compound, space group, system, method, vacuum work function [eV]
GaGe2InTe(101) surface, No. 74, -, ML-r2SCAN+rVV10, 4.52
VTe5, Cmcm, (010) surface, ML-rev-vdW-DF2, 4.51